Estimates from a network trained on simulations for materials that may not exist (not calculations):

[ML-HSE06 with spin–orbit coupling] Al0.25Ga0.75As0.4375P0.5625/GaAs0.1875P0.8125 on Zn0.875Mg0.125S(110) (remark: this method failed a lab check): CBM of GaAs₀.₁₈₇₅P₀.₈₁₂₅ relative to Al₀.₂₅Ga₀.₇₅As₀.₄₃₇₅P₀.₅₆₂₅ = 0.1 eV
[ML-HSE06 with spin–orbit coupling] InₓGa₁₋ₓAs (x = 0.1875)–InₓAl₁₋ₓAs (x = 0.5625) heterointerface on a (001) In₀.₅₅Ga₀.₄₅As substrate (remark: this method failed a lab check): CBM of In₀.₅₆₂₅Al₀.₄₃₇₅As relative to In₀.₁₈₇₅Ga₀.₈₁₂₅As = 0.3 eV
[ML-HSE06 with spin–orbit coupling] GaAs₁₋ₓPₓ (x = 0.125)–InₓAl₁₋ₓP (x = 0.3125) heterointerface on a (001) In₀.₃₇₅Ga₀.₆₂₅P substrate (remark: this method failed a lab check): CBM of In₀.₃₁₂₅Al₀.₆₈₇₅P relative to GaAs₀.₈₇₅P₀.₁₂₅ = -0.1 eV
[ML-HSE06 with spin–orbit coupling] In₀.₈₇₅Ga₀.₁₂₅As₀.₁₂₅P₀.₈₇₅–GaAs heterointerface on a (001) AlAs₀.₉₃₇₅Sb₀.₀₆₂₅ substrate (remark: this method failed a lab check): CBM of GaAs relative to In₀.₈₇₅Ga₀.₁₂₅As₀.₁₂₅P₀.₈₇₅ = 0.1 eV
[ML-HSE06 with spin–orbit coupling] Ge–AlₓGa₁₋ₓAs (x = 0.5625) heterointerface on a (110) GaP₀.₈₇₅Sb₀.₁₂₅ substrate (remark: this method failed a lab check): CBM of Al₀.₅₆₂₅Ga₀.₄₃₇₅As relative to Ge = 0.1 eV
[ML-HSE06 with spin–orbit coupling] Mg0.125Cd0.25Zn0.625O/Al0.0625Ga0.9375N on GaN(0001) (remark: this method failed a lab check): CBM of Al₀.₀₆₂₅Ga₀.₉₃₇₅N relative to Mg₀.₁₂₅Cd₀.₂₅Zn₀.₆₂₅O = 0.8 eV
[ML-HSE06 with spin–orbit coupling] In0.625Ga0.375As/AlAs0.25P0.3125Sb0.4375 on GaAs0.875P0.125(001) (remark: this method failed a lab check): CBM of AlAs₀.₂₅P₀.₃₁₂₅Sb₀.₄₃₇₅ relative to In₀.₆₂₅Ga₀.₃₇₅As = 0.4 eV
[ML-HSE06 with spin–orbit coupling] AlAs0.0625Sb0.9375/In0.0625Al0.9375As on InP(001) (remark: this method failed a lab check): CBM of In₀.₀₆₂₅Al₀.₉₃₇₅As relative to AlAs₀.₀₆₂₅Sb₀.₉₃₇₅ = -0.2 eV
[ML-HSE06 with spin–orbit coupling] InP–GaAs₁₋ₓSbₓ (x = 0.5) heterointerface on a (001) GaAs substrate (remark: this method failed a lab check): CBM of GaAs₀.₅Sb₀.₅ relative to InP = 0.3 eV
[ML-HSE06 with spin–orbit coupling] HgₓCd₁₋ₓTe (x = 0.625)–MgTe heterointerface on a (001) Cd₀.₁₂₅Mg₀.₈₇₅Se₀.₅Te₀.₅ substrate (remark: this method failed a lab check): CBM of MgTe relative to Hg₀.₆₂₅Cd₀.₃₇₅Te = 1.7 eV
[ML-HSE06 with spin–orbit coupling] GaP–InₓAl₁₋ₓP (x = 0.375) heterointerface on a (110) GaAs₀.₂₅P₀.₇₅ substrate (remark: this method failed a lab check): CBM of In₀.₃₇₅Al₀.₆₂₅P relative to GaP = -0.5 eV
[ML-HSE06 with spin–orbit coupling] MgS–ZnS₁₋ₓTeₓ (x = 0.4375) heterointerface on a (001) ZnSe substrate (remark: this method failed a lab check): CBM of ZnS₀.₅₆₂₅Te₀.₄₃₇₅ relative to MgS = -0.2 eV
[ML-HSE06 with spin–orbit coupling] InₓAl₁₋ₓAs (x = 0.5)–In₀.₂₅Al₀.₅Ga₀.₂₅As₀.₉₃₇₅Sb₀.₀₆₂₅ heterointerface on a (001) AlAs substrate (remark: this method failed a lab check): CBM of In₀.₂₅Al₀.₅Ga₀.₂₅As₀.₉₃₇₅Sb₀.₀₆₂₅ relative to In₀.₅Al₀.₅As = 0.1 eV
[ML-HSE06 with spin–orbit coupling] Al0.9375Ga0.0625As0.0625Sb0.9375/In0.5625Al0.4375As0.375Sb0.625 on InAs0.25P0.75(001) (remark: this method failed a lab check): CBM of In₀.₅₆₂₅Al₀.₄₃₇₅As₀.₃₇₅Sb₀.₆₂₅ relative to Al₀.₉₃₇₅Ga₀.₀₆₂₅As₀.₀₆₂₅Sb₀.₉₃₇₅ = -0.2 eV
[ML-HSE06 with spin–orbit coupling] AlAs₁₋ₓSbₓ (x = 0.3125)–In₀.₄₃₇₅Al₀.₅₆₂₅As₀.₈₁₂₅Sb₀.₁₈₇₅ heterointerface on a (001) InP substrate (remark: this method failed a lab check): CBM of In₀.₄₃₇₅Al₀.₅₆₂₅As₀.₈₁₂₅Sb₀.₁₈₇₅ relative to AlAs₀.₆₈₇₅Sb₀.₃₁₂₅ = -0.2 eV
[ML-HSE06 with spin–orbit coupling] In₀.₂₅Ga₀.₇₅As₀.₆₈₇₅Sb₀.₃₁₂₅–InP heterointerface on a (001) InP substrate (remark: this method failed a lab check): CBM of InP relative to In₀.₂₅Ga₀.₇₅As₀.₆₈₇₅Sb₀.₃₁₂₅ = 0.1 eV
[ML-HSE06 with spin–orbit coupling] GaAs₁₋ₓSbₓ (x = 0.8125)–In₀.₂₅Al₀.₇₅As₀.₂₅Sb₀.₇₅ heterointerface on a (001) InP substrate (remark: this method failed a lab check): CBM of In₀.₂₅Al₀.₇₅As₀.₂₅Sb₀.₇₅ relative to GaAs₀.₁₈₇₅Sb₀.₈₁₂₅ = 0.2 eV
[ML-HSE06 with spin–orbit coupling] In₀.₁₂₅Al₀.₆₈₇₅Ga₀.₁₈₇₅P–GaAs₁₋ₓPₓ (x = 0.6875) heterointerface on a (001) In₀.₂₅Ga₀.₇₅P substrate (remark: this method failed a lab check): CBM of GaAs₀.₃₁₂₅P₀.₆₈₇₅ relative to In₀.₁₂₅Al₀.₆₈₇₅Ga₀.₁₈₇₅P = 0.4 eV
[ML-HSE06 with spin–orbit coupling] InₓAl₁₋ₓSb (x = 0.125)–In₀.₅₆₂₅Al₀.₀₆₂₅Ga₀.₃₇₅As₀.₅Sb₀.₅ heterointerface on a (110) GaAs substrate (remark: this method failed a lab check): CBM of In₀.₅₆₂₅Al₀.₀₆₂₅Ga₀.₃₇₅As₀.₅Sb₀.₅ relative to In₀.₁₂₅Al₀.₈₇₅Sb = 0.0 eV
[ML-HSE06 with spin–orbit coupling] In₀.₆₂₅Al₀.₃₇₅As₀.₈₁₂₅P₀.₁₈₇₅–In₀.₃₁₂₅Al₀.₆₈₇₅As₀.₉₃₇₅P₀.₀₆₂₅ heterointerface on a (001) InP substrate (remark: this method failed a lab check): CBM of In₀.₃₁₂₅Al₀.₆₈₇₅As₀.₉₃₇₅P₀.₀₆₂₅ relative to In₀.₆₂₅Al₀.₃₇₅As₀.₈₁₂₅P₀.₁₈₇₅ = 0.4 eV
[ML-HSE06 with spin–orbit coupling] InₓAl₁₋ₓP (x = 0.25)–In₀.₅₆₂₅Ga₀.₄₃₇₅As₀.₁₂₅P₀.₈₇₅ heterointerface on a (001) GaAs substrate (remark: this method failed a lab check): CBM of In₀.₅₆₂₅Ga₀.₄₃₇₅As₀.₁₂₅P₀.₈₇₅ relative to In₀.₂₅Al₀.₇₅P = 0.1 eV
[ML-HSE06 with spin–orbit coupling] AlAs0.375Sb0.625/In0.875Al0.125P on InAs(110) (remark: this method failed a lab check): CBM of In₀.₈₇₅Al₀.₁₂₅P relative to AlAs₀.₃₇₅Sb₀.₆₂₅ = -0.9 eV
[ML-HSE06 with spin–orbit coupling] In₀.₁₂₅Al₀.₈₇₅As₀.₂₅P₀.₇₅–InₓAl₁₋ₓP (x = 0.125) heterointerface on a (001) GaP substrate (remark: this method failed a lab check): CBM of In₀.₁₂₅Al₀.₈₇₅P relative to In₀.₁₂₅Al₀.₈₇₅As₀.₂₅P₀.₇₅ = 0.0 eV
[ML-HSE06 with spin–orbit coupling] GaSb–Al₀.₁₂₅Ga₀.₈₇₅As₀.₂₅Sb₀.₇₅ heterointerface on a (001) InAs substrate (remark: this method failed a lab check): CBM of Al₀.₁₂₅Ga₀.₈₇₅As₀.₂₅Sb₀.₇₅ relative to GaSb = -0.2 eV
[ML-HSE06 with spin–orbit coupling] Si₁₋ₓGeₓ (x = 0.125)–Si heterointerface on a (001) Si₀.₉₀₆₂₅Ge₀.₀₉₃₇₅ substrate (remark: this method failed a lab check): CBM of Si relative to Si₀.₈₇₅Ge₀.₁₂₅ = -0.1 eV
[ML-HSE06 with spin–orbit coupling] In0.625Ga0.375P/GaAs0.875P0.125 on Si0.5Ge0.5(001) (remark: this method failed a lab check): CBM of GaAs₀.₈₇₅P₀.₁₂₅ relative to In₀.₆₂₅Ga₀.₃₇₅P = 0.1 eV
[ML-HSE06 with spin–orbit coupling] In0.3125Ga0.6875As0.8125Sb0.1875/Zn0.75Mg0.25Se on GaAs(110) (remark: this method failed a lab check): CBM of Zn₀.₇₅Mg₀.₂₅Se relative to In₀.₃₁₂₅Ga₀.₆₈₇₅As₀.₈₁₂₅Sb₀.₁₈₇₅ = 0.3 eV
[ML-HSE06 with spin–orbit coupling] Al0.9375Ga0.0625P/In0.25Ga0.75P on Al0.1875Ga0.8125P(001) (remark: this method failed a lab check): CBM of In₀.₂₅Ga₀.₇₅P relative to Al₀.₉₃₇₅Ga₀.₀₆₂₅P = 0.5 eV
[ML-HSE06 with spin–orbit coupling] In0.4375Ga0.5625As0.9375Sb0.0625/In0.875Ga0.125As0.6875P0.3125 on InP(110) (remark: this method failed a lab check): CBM of In₀.₈₇₅Ga₀.₁₂₅As₀.₆₈₇₅P₀.₃₁₂₅ relative to In₀.₄₃₇₅Ga₀.₅₆₂₅As₀.₉₃₇₅Sb₀.₀₆₂₅ = 0.0 eV
[ML-HSE06 with spin–orbit coupling] Al₀.₅₆₂₅Ga₀.₄₃₇₅As₀.₈₇₅P₀.₁₂₅–In₀.₅Ga₀.₅P₀.₇₅Sb₀.₂₅ heterointerface on a (001) GaAs substrate (remark: this method failed a lab check): CBM of In₀.₅Ga₀.₅P₀.₇₅Sb₀.₂₅ relative to Al₀.₅₆₂₅Ga₀.₄₃₇₅As₀.₈₇₅P₀.₁₂₅ = -0.2 eV
[ML-HSE06 with spin–orbit coupling] InAs–CdSe heterointerface on a (001) ZnTe substrate (remark: this method failed a lab check): CBM of CdSe relative to InAs = 0.3 eV
[ML-HSE06 with spin–orbit coupling] GaSb/In0.5Al0.5As0.875Sb0.125 on Al0.5Ga0.5Sb(001) (remark: this method failed a lab check): CBM of In₀.₅Al₀.₅As₀.₈₇₅Sb₀.₁₂₅ relative to GaSb = -0.3 eV